Approximate values from a learned model for possibly hypothetical materials (not simulated directly):

Formula & Symmetry & Method & Result \\
\hline
Sr2Ca & P-3m1, #164 & ML-DFT (r2SCAN) & transverse contraction ratio 0.282 \\
Y2Zn7Sn & P-4m2 & ML-DFT (r2SCAN) & interband ε2 at 0.5 eV 56 \\